Estimates, from a fitted model

Each compound, then its ML-estimated shear modulus G [gigapascals]
Ti0.73Zr0.27SiO4 | 90
GaIn2O5 [Pnma] | 71
CRh3 | 90
MgMoTi | 45
Ba3Nd4S9 | 29
F2Ga | 17
Ge3Ni3O12Sc2 | 79
B2InPd2 | 61
B4BaBi2O10 | 29
As6CrNi6PSr3 | 39
H2Zn | 16
B6Re5 | 220
AlCW2 | 120
MnSi2 | 120
Mg2Si0.11Ge0.33Sn0.55Bi0.01 | 38
CoFeF6 | 32
ZrMn1.88Cr0.12 | 75
Bi2Gd2O7Sr | 44
AlCr4Ge3 | 66
GeO4Ti | 100
AlTaV | 90
CrMn | 79
Al0.64Pt3.36 [Pm-3m] | 78
Cd6Mn8Sn17Tm8 | 38
Cu3Pb | 34
Dy2Se3 | 33
Al2O7Zr2 | 120
EuCd7Sn4 | 21
Ge2Ru | 90
CsH3Hg | 6.8
Ag0.92Li0.08CoO2.058 | 52
Hf0.85Ta0.15N0.964 | 170